Estimated by a model fitted to DFT

hexagonal Hf3Al3C5(0001)/hexagonal Ti(0001) stack by estimated r²SCAN+rVV10 -> ideal work of separation 3.4 J m⁻²
orthorhombic Zr3AlN(010)/cubic Ca(111) stack by estimated r²SCAN+rVV10 -> ideal work of separation 1.99 J m⁻²
hexagonal YCu5(10-10)/cubic Fe(100) stack by estimated r²SCAN+rVV10 -> ideal work of separation 2.94 J m⁻²
full-Heusler Co2FeAl(100)/rhombohedral PtTe(0001) stack by estimated r²SCAN+rVV10 -> ideal work of separation 2.16 J m⁻²
tetragonal Sr4As2O(001)/monoclinic TiS3(001) stack by estimated r²SCAN+rVV10 -> ideal work of separation 0.68 J m⁻²
CsCl-type ErMg(110)/cubic MgPd(111) stack by estimated r²SCAN+rVV10 -> ideal work of separation 2.79 J m⁻²
I4/mcm TiSb2(101) on Fm-3m CaO(100) by estimated r²SCAN+rVV10 (remark: this method failed a lab check: work of separation) -> ideal work of separation 0.84 J m⁻²
413 MAX phase AlTi4N3(0001)/rhombohedral InF3(0001) stack by estimated r²SCAN+rVV10 (remark: this method failed a lab check: work of separation) -> ideal work of separation 4.82 J m⁻²
I4/mmm NbPd3(001) on Fm-3m Rb2S(111) by estimated r²SCAN+rVV10 (remark: this method failed a lab check: work of separation) -> ideal work of separation 0.61 J m⁻²
tetragonal Zr3Si(110)/palmierite-type Sr3V2O8(01-12) stack by estimated r²SCAN+rVV10 (remark: this method failed a lab check: work of separation) -> ideal work of separation 1.8 J m⁻²
tetragonal Pt2Si(100)/NaCl-type LiI(100) stack by estimated r²SCAN+rVV10 (remark: this method failed a lab check: work of separation) -> ideal work of separation 0.59 J m⁻²
tetragonal FePt(101)/trigonal CaZn2As2(0001) stack by estimated r²SCAN+rVV10 (remark: this method failed a lab check: work of separation) -> ideal work of separation 1.74 J m⁻²
Pm-3m TbZn(110) on I4/mcm CuAl2(211) by estimated r²SCAN+rVV10 -> ideal work of separation 2.35 J m⁻²
hexagonal Tc(10-10)/orthorhombic ScGe(111) stack by estimated r²SCAN+rVV10 -> ideal work of separation 3.37 J m⁻²
Pm-3m RuAl(100) on P63/mmc Zr(10-10) by estimated r²SCAN+rVV10 -> ideal work of separation 5.75 J m⁻²
orthorhombic Y3Ge5(001)/tetragonal Cu2CdGeSe4(001) stack by estimated r²SCAN+rVV10 (remark: this method failed a lab check: work of separation) -> ideal work of separation 1.06 J m⁻²